Machine-learning estimates, not calculations

[surrogate HSE06] SiC, +3 state of Fe(Si) diffusing via V(Si), 3C: hopping barrier for long-range diffusion = 5.63 eV